- orthorhombic MgZn3Ni5W3O18 (space group Imm2, No. 44): ML-r²SCAN+U formation energy -1.85 eV per atom
- monoclinic Ti3H5 (space group C2/m, No. 12), (010) surface: ML-DFT-r2SCAN work function φ 3.41 eV
- S0.51Se0.29Si0.15Sb0.05 glass: an ML model of a learned potential mass per unit volume 2.69 g/cm3
- Pnma Ca3SiO(001) on Fd-3m Ge(110), fit 2: ML-r²SCAN+rVV10 with HSE06 band edges valence band offset ΔEv (positive if lower in the substrate) 0.07 eV
- monoclinic RbEr3Te2 (space group C2/m, No. 12): ML-r²SCAN+rVV10 formation energy -1.01 eV per atom
- CaTi2O4(001)/Au(111) junction: ML-r²SCAN+rVV10 (remark: this method failed a lab check) work of separation W_sep 1.95 J/m2
- trigonal WAlGe (space group P3_212, No. 153): ML-DFT-PBEsol estimated band-gap energy 0.00 eV
- film of CoNi on a-ZrO2: ML-DFT-r2SCAN (remark: a learned potential made the glass) ideal work of separation with unrelaxed surfaces 1.94 J/m2
- ML PtTe2 contacted by Ti(10-11): ML-r²SCAN+rVV10 work of separation without relaxation 2.88 J/m2
- Ta2O2Sb (space group C2): ML-DFT-r2SCAN formation energy -1.70 eV per atom
- Pnma CaTiO3(010) on F-43m CdTe(110): ML-r²SCAN+rVV10 (remark: this method failed a lab check) work of separation W_sep 0.40 J/m2
- P-4m2 AlInAs2(112) [zincblende (110)] on P21/m HfS3(001): ML-r²SCAN+rVV10 with HSE06 band edges valence band offset ΔEv (positive if lower in the substrate) 1.29 eV